# Estimates from a network trained on simulations for known or invented materials (not calculations)

Ca2InAl2 (P6_3/mmc) by ML-r2SCAN meta-GGA => transverse wave speed cT 3.07 km s⁻¹